Machine-learning estimates, not calculations

ML-estimated HSE06 predicts that a complex of a C_Si substitution and a Li atom at an interstitial site in α-quartz SiO2 (remark: shallow levels aren't counted) has a transition level below conduction band (+2/+1) of 7.72 eV.

surrogate HSE06 predicts that one W atom in place of a host Al atom as a nearest neighbour of one Nb atom in place of a host Al atom in θ-Al2O3 (remark: shallow levels aren't counted) has a depth of the -1/-2 level below the CBM of 0.23 eV.

ML-predicted HSE06 predicts that a complex of a Mn_i interstitial and interstitial nitrogen in monoclinic HfO2 (P21/c) (remark: shallow levels aren't counted) has a E_C − ε(+7/+6) of 5.44 eV.